Learned estimates of DFT results for real and hypothetical materials

* Ca1 Eu2 Rh1 (R3̄m, rhombohedral): ML-DFT-r2SCAN interband ε2 (0.5 eV) 53
* HfZr2Au (P4/mmm): ML-DFT-r2SCAN interband ε2 (0.5 eV) 61
* Al5 B3 Ga2 (R3̄m, rhombohedral): ML-DFT-r2SCAN interband ε2 (0.5 eV) 60
* Mg7 Y2 (Cmcm, orthorhombic): ML-DFT-r2SCAN interband ε2 (0.5 eV) 102
* Nb2GaB (P63/mmc): ML-DFT-r2SCAN interband ε2 (0.5 eV) 30.1
* As2 Pd1 Te2 (R3̄m, rhombohedral): ML-DFT-r2SCAN interband ε2 (0.5 eV) 99
* Ga4 Sb2 Sn1 Te1 (P4̄m2, tetragonal): ML-r2SCAN+rVV10 interband ε2 (0.5 eV) 1.83
* Nb1 Ti2 Zr1 (Fm3̄m, cubic): ML-DFT-r2SCAN interband ε2 (0.5 eV) 65